Properties predicted by machine learning for real and hypothetical materials

According to ML-r2SCAN+rVV10, Sr₂Ni₂Cd (space group P4/mbm, no. 127) has a B_0 of 46.1 GPa.
At the ML-r2SCAN+rVV10 level, Sc₂HfSe₄ (space group Cmmm, no. 65) shows a shear modulus G of 47.0 GPa.
At the ML-r2SCAN+rVV10 level, the (110) In₄Sn₂OsPb₂ surface (space group Pbcm, no. 57) shows a vacuum work function of 4.07 eV.
At the ML-r2SCAN+U level, KNi₂Ga₂Ge₂SbO₁₂ (space group P1̄, no. 2) shows a formation enthalpy of -1.83 eV per atom.
According to ML-r2SCAN on a learned potential's paths, diffusion of interstitial Zn in ZnFe₂O₄ (space group R3, no. 146) (ion charge: 2, path: the easiest) has an E_m of 0.56 eV.
At the ML model of a dielectric-dependent hybrid with spin–orbit coupling level, the β-Al₁.₂₅In₀.₂₅Ga₀.₅O₃–β-(InₓGa₁₋ₓ)₂O₃ (x = 0.125) heterointerface on a (010) β-Al₁.₂₅In₀.₂₅Ga₀.₅O₃ substrate (remark: this method failed a lab check) shows a valence band offset E_v(β-Al₁.₂₅In₀.₂₅Ga₀.₅O₃) − E_v(β-In₀.₂₅Ga₁.₇₅O₃) of -0.13 eV.
According to ML-r2SCAN, V_Y× in YAu₂C₂ (space group I4/mmm, no. 139) (Y-rich conditions) has a defect formation enthalpy ΔH_f of 4.28 eV.
According to ML-r2SCAN, Na₂Zn₂Al (space group Immm, no. 71) has a formation enthalpy of -0.02 eV per atom.
According to ML-r2SCAN, dilute-limit Cu incorporation in Tl (space group Im3̄m, no. 229) has a solution energy relative to the elemental solute of 1.06 eV.
At the ML-r2SCAN level, TmZn₁₁Ni₅Ir₄ (space group C2/m, no. 12) shows a plasma energy of 3.46 eV.
According to ML-r2SCAN+rVV10 with HSE06 band edges, the Be (0001)/zinc blende-structured SiC (110) interface has an electron barrier height of 0.47 eV.
According to ML-r2SCAN+rVV10, a-Si₀.₅₇Ba₀.₂₃P₀.₂Ox (remark: a learned potential made the glass) has an elastic modulus of 48.5 GPa.
At the ML-r2SCAN level, Ru and Ge on each other's sites in ScRu6Ge4 (space group R-3m) (charge: 0) shows an E_f (close antisite pair) of 1.30 eV.
According to ML-r2SCAN, Ir₇Si₁₇ (space group Fm3̄m, no. 225) has a B_0 of 190 GPa.
According to ML-r2SCAN+rVV10 with HSE06 band edges, P63/mmc Ta4AlC3(0001) on P3121 GaPO4(0001) (remark: this method failed a lab check) has an electron barrier height of 1.61 eV.
According to ML-r2SCAN+rVV10, the Sc (0001)/BaWO₄ (001) interface (remark: this method failed a lab check) has an interfacial cleavage energy of 1.83 J m⁻².
At the ML-r2SCAN+rVV10 with HSE06 band edges level, the orthorhombic Ca₂SnO₄ (101)/orthorhombic Ca₂SiO₄ (100) heterojunction shows a valence band offset E_v(Ca₂SnO₄) − E_v(Ca₂SiO₄) of 0.24 eV.
According to ML-HSE06, InTa(PO4)2(SO4) (space group Cc) has an optical permittivity ε_opt of 2.75.
At the ML-r2SCAN level, dilute-limit Ru incorporation in Ti (space group P6₃/mmc, no. 194) shows a solution energy relative to the elemental solute of -0.23 eV.
According to ML-r2SCAN+rVV10 with HSE06 band edges, P4/mmm MnPd(110) on Ia-3 Sc2O3(100) (remark: this method failed a lab check) has an electron barrier height of 1.93 eV.
According to ML-r2SCAN, the (010) Co₃Pd surface (space group Pnnm, no. 58) has a vacuum work function of 4.61 eV.
According to ML-r2SCAN, Mg₄Au₅Ge₃ (space group Cm, no. 8) has a plasma energy of 4.10 eV.
At the ML-r2SCAN with HSE06's shift level, a-Y₀.₅₆Zr₀.₂₂Ta₀.₂₂Ox (remark: a learned potential made the glass; this method failed a lab check) shows a predicted Tauc optical gap of 5.07 eV.
According to ML-r2SCAN+rVV10, a-Ge–Se–S (23 at.% Ge, 35 at.% Se and 42 at.% S) (remark: a learned potential made the glass) has a density ρ of 3.25 g/cm³.
According to ML-r2SCAN, the (001) scheelite-type LuAsO₄ surface has a γ_surf of 0.95 J m⁻².
At the ML-r2SCAN+rVV10 with HSE06 band edges level, the cubic InP (110)/orthorhombic SrSnO₃ (010) heterojunction shows a valence band offset E_v(InP) − E_v(SrSnO₃) of 2.13 eV.
According to an ML model of a learned potential, a-Si–Sb–Se (8 at.% Si, 24 at.% Sb and 68 at.% Se) has a density ρ of 4.63 g/cm³.
According to ML-r2SCAN, Cu-doped Au at 600 K has a free energy change per solute atom on segregation from the bulk to grain boundaries of -0.15 eV.
At the ML-HSE06 with spin–orbit coupling level, the Si₁₋ₓGeₓ (x = 0.21875)–Zn₀.₉₃₇₅Mg₀.₀₆₂₅S₀.₃₁₂₅Se₀.₆₈₇₅ heterointerface on a (110) GaAs substrate (remark: this method failed a lab check) shows a valence band offset E_v(Si₀.₇₈₁₂₅Ge₀.₂₁₈₇₅) − E_v(Zn₀.₉₃₇₅Mg₀.₀₆₂₅S₀.₃₁₂₅Se₀.₆₈₇₅) of 1.22 eV.
According to ML-HSE06, the (11-20) surface of Eu(HCO2)3 (space group R3m) (from the bulk band edges) has an ionization potential of 7.73 eV.
At the ML-r2SCAN with HSE06's shift level, a-Si-Al-O-N (cation ratio Si:Al = 56:44, N/(N+O) = 0.28) (remark: a learned potential made the glass; this method failed a lab check) shows a predicted Tauc optical gap of 5.51 eV.
At the ML-r2SCAN level, the (10-11) surface of BaLu2Pt9 (space group R-3m) shows a vacuum work function of 3.30 eV.